Output of a DFT surrogate for known or invented materials.

Q: What does ML-r2SCAN give for Zn$_5$Mg$_4$Y (P4/mmm, tetragonal)?
A: The Debye temperature is 320 K.

Task: estimate the ML-r2SCAN result for HgCa$_3$P$_4$S$_2$ (Pm, monoclinic).
Answer: Debye temperature 330 K